Neural-network predictions for possibly hypothetical materials (not simulated directly):

orthorhombic Ba$_2$ZnAs$_2$(010)/cubic InP(110) heterojunction; ML-r2SCAN+rVV10 with HSE06 band edges; valence band discontinuity ΔE$_v$ (positive if higher in Ba$_2$ZnAs$_2$): 0.62 eV
palladium metaarsenate (PdAs$_2$O$_6$) (P-31m); ML-DFT-r2SCAN; bulk modulus: 166 GPa
Ni(111)/ML ZrSe$_3$ contact; ML-r2SCAN+rVV10; work of adhesion W$_{adh}$ for rigid separation: 1.89 J/m2
ScP on CdZnTe$_2$(001); ML-DFT-r2SCAN; specific interfacial energy: 0.47 J/m2
gallium antimonide (GaSb) (P6$_3$mc), (10-10) face; ML-r2SCAN+rVV10; surface energy σ: 0.59 J/m2
HfLi$_2$N$_2$ (Pmma), neutral point defect V$_\text{N}$, under nitrogen-rich conditions; ML-DFT-r2SCAN; defect formation energy: 4.26 eV
koechlinite (Bi$_2$MoO$_6$), neutral point defect V$_\text{Mo}$, under molybdenum-rich conditions; ML-DFT-r2SCAN; defect formation energy: 11.51 eV
Nb$_4$O$_7$Ra$_2$ (I4/mmm), O diffusion via vacancies, path: the easiest; ML-r2SCAN on a learned potential's paths; migration barrier: 1.71 eV
amorphous strontium tantalum yttrium oxynitride (Ta/(Sr+Ta+Y) = 0.42, Y/(Sr+Ta+Y) = 0.15, N/(N+O) = 0.32); ML-DFT-r2SCAN (remark: a learned potential made the glass); estimated energy gap including band tails: 2.94 eV
amorphous Ge$_{0.14}$Si$_{0.05}$Te$_{0.42}$S$_{0.39}$; ML-r2SCAN+rVV10 (remark: a learned potential made the glass); density (d): 4.08 g/cm³
amorphous Y$_{0.78}$Ta$_{0.22}$O$_{1.72}$; ML-DFT-HSE06 (remark: a learned potential made the glass); estimated energy gap including band tails: 4.91 eV
PbSi4Te4Se (R3m), neutral Se vacancy, Se-rich; ML-r2SCAN+rVV10; defect formation energy: 2.29 eV
Pt$_3$Sb$_4$Y$_3$ (I-43d), point defect V$_\text{Sb}$; ML-DD-RSH-CAM (remark: further charges may be stable); (+1/0) level relative to the valence band maximum: 0.50 eV
Na$_5$O$_4$Rh (C2/m), (11-2) face; ML-DFT-r2SCAN; valence band maximum below the vacuum level: 2.58 eV
amorphous Zn$_{0.56}$Ga$_{0.36}$In$_{0.08}$O$_{1.22}$; ML-r2SCAN+rVV10 (remark: a learned potential made the glass); density (d): 5.51 g/cm³
K$_2$Sb$_2$Si (Ibam), (010) face; ML-DFT-r2SCAN; valence band maximum below the vacuum level: 2.96 eV
LaLi$_3$N$_2$ (Ia-3), point defect La$_\text{i}$; ML-r2SCAN with HSE06 band edges (remark: further charges may be stable); (0/-1) level relative to the valence band maximum: 2.44 eV
Ce$_2$N$_3$Zr (P-3m1), (10-12) face; ML-RPBE; Cl adsorption energy (RPBE): -2.38 eV
amorphous Mo$_{0.85}$N$_{0.1}$H$_{0.05}$ (2.289 g/cm3); ML-r2SCAN+rVV10 (remark: a learned potential made the glass); energy of formation from the elements: 0.29 eV/atom
Y4Co3BiTe3O9 (Pnma); ML-r2SCAN+U; hole mass: 0.90 m_e
hexagonal Ni$_3$N(11-21)/tetragonal AgAlS$_2$(101) interface; ML-r2SCAN+rVV10 with HSE06 band edges (remark: this method failed a lab check); Schottky barrier height for electrons: 1.49 eV
a-SiO$_2$/a-HfO$_2$ (oxide layer: 75% Nb + 25% Bi); ML-DFT-r2SCAN (remark: a learned potential made the glass; this method failed a lab check; the HfO2 is largely crystalline); gate threshold voltage shift: -0.341 V
B$_3$InN$_4$ (Cm), point defect N$_\text{i}$; ML-r2SCAN with HSE06 band edges (remark: further charges may be stable); (0/-1) level relative to the valence band maximum: 1.65 eV
iridium (Ir) (Fm-3m), dilute Cu solute; ML-DFT-r2SCAN; heat of solution ΔH$_{sol}$ from the pure element: 0.48 eV
TiSb2 on ZnTe(110); ML-DFT-r2SCAN; specific interfacial energy: 0.87 J/m2
Au$_3$Bi$_4$GeSc$_{10}$ (P-3m1); ML-r2SCAN+rVV10; shear modulus μ: 39.0 GPa
hexagonal ZrB$_2$(10-11)/tetragonal PrOCl(001) interface; ML-r2SCAN+rVV10 with HSE06 band edges (remark: this method failed a lab check; 4f levels left out); Schottky barrier height for electrons: 1.82 eV
film of cubic SrHg(110) on 4H SiC(10-10); ML-r2SCAN+rVV10 (remark: this method failed a lab check); ideal work of separation (W$_{sep}$): 2.23 J/m2
Tl3ThO5N (P-3m1); ML-DFT-HSE06 (remark: without LO-TO splitting); highest-frequency Γ mode without LO–TO splitting: 1231 cm-1
O$_6$Sc$_3$Y (Ia-3), point defect Zr$_\text{Y}$; an ML model of the study of a defect (r2SCAN, against HSE06's band edges) (remark: further charges may be stable); ΔE$_f$ of the defect at midgap under optimal growth conditions for its formation: -1.83 eV
HfW3Sn4O12 (I4mm); ML-DFT-HSE06; formation enthalpy: -1.83 eV/atom
Ta$_5$Sb$_4$ on AlGaN$_2$(10-10); ML-r2SCAN with HSE06 band edges (remark: this method failed a lab check); Schottky barrier height for electrons: 1.68 eV